In place of calculations or measurements, all entries below give a machine-learned model's estimate of what the named method would yield. Some random noise has been added.

Note that the ML-predicted r2SCAN segregation energy (minimum dopant energy over interface sites minus its energy within the semiconductor) for the Pt (fcc)/Si(001) heterointerface hosting one Ag atom in an interstitial position (remark: an idealized interface) is -2.43 eV.
The interface segregation energy that ML-predicted r2SCAN assigns to a single Au interstitial at the boundary between Si(110) and a film of Er (remark: an idealized interface) is -3.4 eV.
Our ML-predicted r2SCAN estimate of the segregation energy (best interface site versus semiconductor bulk, negative values favour pile-up) for a single Sb atom replacing Si at the junction of YGa₆ and Si(001) (remark: an idealized interface) is -0.97 eV.
The value we adopt for the ML-predicted r2SCAN segregation energy (energy change on moving the dopant from inside the semiconductor to its most stable interface site) of As on the Si sublattice at the ScPd₂Ga/Si(001) interface (remark: an idealized interface) is -0.9 eV.
System: the a-Y₀.₆B₀.₄O₁.₅/Si(001) interface with substitutional Sn (remark: an idealized interface; a learned potential made the glass); functional: ML-predicted r2SCAN; interfacial segregation energy (energy at the preferred interface site, taking the semiconductor interior as zero): -0.2 eV.
The predicted segregation energy (best interface site versus semiconductor bulk, negative values favour pile-up) for one F atom in an interstitial position at the interface of Si(111) with an overlayer of Zr (hcp) (remark: an idealized interface), using ML-predicted r2SCAN, is -2.78 eV.
For the Au_i defect at the junction of a-Zn₀.₇Zr₀.₃O₁.₃ and Si(001) (remark: an idealized interface; a learned potential made the glass), the ML-predicted r2SCAN interface segregation energy is about -1.8 eV.
Result for interstitial Ti at an interface site in the In (body-centred tetragonal)/Si(110) stack (remark: an idealized interface), ML-predicted r2SCAN level, segregation energy (minimum dopant energy over interface sites minus its energy within the semiconductor): -1.10 eV.
As for the Al_i defect at the junction of YIn₃ and Si(001) (remark: an idealized interface), the segregation energy (best interface site versus semiconductor bulk, negative values favour pile-up) with ML-predicted r2SCAN comes out at -2.4 eV.
[ML-predicted r2SCAN] The best-site segregation energy (interface minus semiconductor interior) for the S interstitial at the Si(001) face beneath a layer of a-TaYO₄ (remark: an idealized interface; a learned potential made the glass) is -3.2 eV.
The short answer is that the ML-predicted r2SCAN interfacial segregation energy (energy at the preferred interface site, taking the semiconductor interior as zero) for the Zn_i defect at the interface between ScPt₃ and Si(111) (remark: an idealized interface) is -2.49 eV.
For the segregation energy per atom (most stable interface position minus a position inside the semiconductor) of a substitutional Te atom at the plane of contact between a-In₀.₉P₀.₁O₁.₆ and Si(001) (remark: an idealized interface; a learned potential made the glass), ML-predicted r2SCAN yields about -1.7 eV.
With the ML-predicted r2SCAN functional, the dopant segregation energy for one Pt atom in an interstitial position where Pd (fcc) meets Si(111) (remark: an idealized interface) works out to -2.0 eV.
ML-predicted r2SCAN predicts the best-site segregation energy for an interstitial Zr atom at the buried interface of Cu-covered Si(111) (remark: an idealized interface) to be -0.83 eV.
Entry for the Ag interstitial at the interface between Be and Si(110) (remark: an idealized interface): ML-predicted r2SCAN energy of segregation (dopant at the optimal interface site minus dopant in the semiconductor) = -1.5 eV.
Note on P on a host lattice site located at the Si(110)/IrO₂ (rutile type) boundary (remark: an idealized interface): bulk-to-interface segregation energy with ML-predicted r2SCAN is -0.69 eV.
